Surrogate-model predictions

ML-estimated r²SCAN+rVV10 run on WC(11-20) on a Fe2O3(01-12) substrate (remark: this method failed a lab check: work of separation) finished: work of separation = 3.3 J/m²